Estimated by a model fitted to DFT

ML-predicted r2SCAN+rVV10 predicts that β-W(110) deposited on Cs(110) has an interface separation energy of 0.98 J/m2.
ML-predicted r2SCAN+rVV10 predicts that Pt3Sn(111) on TiB(210) (FeB structure) (remark: this method has passed no lab check, and failed one on pairs that react) has a work of interfacial separation per unit area of 3.99 J/m2.
ML-predicted r2SCAN+rVV10 gives V$_{2}$B$_{3}$(010) deposited on V$_{3}$B$_{4}$(110) an interface separation energy of 5.42 J/m2.
ML-predicted r2SCAN+rVV10 gives VB(010) deposited on VTc(111) an interface separation energy of 5.14 J/m2.
ML-predicted r2SCAN+rVV10 predicts that TbZn(100) deposited on Ba$_{2}$NF(01$\bar{1}$2) (remark: this method failed a lab check: work of separation) has an interface separation energy of 1.16 J/m2.
ML-predicted r2SCAN+rVV10 predicts that NiS(11$\bar{2}$0) deposited on BaSnO$_{3}$(100) (remark: this method failed a lab check: work of separation) has an interface separation energy of 0.86 J/m2.
ML-predicted r2SCAN+rVV10 gives NiTe$_{2}$(0001) deposited on Al(110) an interface separation energy of 0.99 J/m2.
ML-predicted r2SCAN+rVV10 gives hexagonal Co(10$\bar{1}$0) deposited on PdSe$_{2}$(001) (remark: this method failed a lab check: work of separation) an interface separation energy of 1.71 J/m2.